Estimated by a model fitted to DFT

| crystal | method | remark | work of separation [J/m²] |
|---|---|---|---|
| cubic rubidium iodide (100) with an orthorhombic cesium lead bromide (010) overlayer | ML-r2SCAN+rVV10 | - | 0.28 |
| monoclinic scandium niobate (010) with a cubic hafnium nitride (100) overlayer | ML-r2SCAN+rVV10 | this method failed a lab check: work of separation | 1.83 |
| tetragonal barium peroxide (110) with a hexagonal LaCu2(10-11) overlayer | ML-r2SCAN+rVV10 | this method failed a lab check: work of separation | 0.83 |
| Im-3m K(100) on Pnma La2TiO5(001) | ML-r2SCAN+rVV10 | this method failed a lab check: work of separation | 0.54 |
| rhombohedral indium borate (10-11) with a cubic rubidium sulfide (111) overlayer | ML-r2SCAN+rVV10 | - | 1.15 |
| fcc aluminum(110) with a hexagonal hafnium(10-11) overlayer | ML-r2SCAN+rVV10 | - | 3.37 |
| Ccce AuSn4(110) on R-3m TlErS2(0001) | ML-r2SCAN+rVV10 | this method failed a lab check: work of separation | 0.42 |
| cubic aluminum arsenide (110) with a trigonal praseodymium oxysulfide (0001) overlayer | ML-r2SCAN+rVV10 | - | 0.87 |
| P-6m2 NbN(10-10) on Cmcm NbB(001) | ML-r2SCAN+rVV10 | - | 3.49 |
| cubic xenon(111) with a tetragonal TiGa3(001) overlayer | ML-r2SCAN+rVV10 | this method failed a lab check: work of separation | 0.28 |
| P-3m1 HfTe2(0001) on P4/mmm FePt(101) | ML-r2SCAN+rVV10 | - | 0.9 |
| trigonal gallium phosphate (10-10) with a rhombohedral PdCoO2(0001) overlayer | ML-r2SCAN+rVV10 | this method failed a lab check: work of separation | 1.48 |
| R-3m CuInO2(11-20) on Fddd RuGa2(111) | ML-r2SCAN+rVV10 | - | 2.13 |
| tetragonal copper gallium sulfide (110) with a rhombohedral indium fluoride (01-12) overlayer | ML-r2SCAN+rVV10 | - | 0.69 |
| P63/m Nb3Te4(10-10) on Fd-3m C(100) | ML-r2SCAN+rVV10 | this method failed a lab check: work of separation | 1.8 |
| monoclinic Ni3Sn4(001) with a rhombohedral SrSn2As2(0001) overlayer | ML-r2SCAN+rVV10 | - | 0.95 |
| bcc potassium(110) with a trigonal nickel ditelluride (0001) overlayer | ML-r2SCAN+rVV10 | - | 0.79 |
| I4/mcm CoSn2(101) on R-3m RbDyS2(10-11) | ML-r2SCAN+rVV10 | this method failed a lab check: work of separation | 0.53 |
| rhombohedral antimony(0001) with a hexagonal dihafnium sulfide (0001) overlayer | ML-r2SCAN+rVV10 | - | 1.79 |
| Im-3m Nb(100) on I-42m NiSi3P4(100) | ML-r2SCAN+rVV10 | this method failed a lab check: work of separation | 4.21 |
| CsCl-type thallium chloride (110) with a monoclinic lanthanum tantalate (001) overlayer | ML-r2SCAN+rVV10 | - | 0.94 |
| B2 HoMg(100) with a tetragonal niobium arsenide (001) overlayer | ML-r2SCAN+rVV10 | - | 3.42 |
| cubic thorium mononitride (111) with a hexagonal niobium diselenide (0001) overlayer | ML-r2SCAN+rVV10 | - | 2.56 |
| Heusler Co2MnSn(100) with a tetragonal tantalum dioxide (100) overlayer | ML-r2SCAN+rVV10 | - | 2.05 |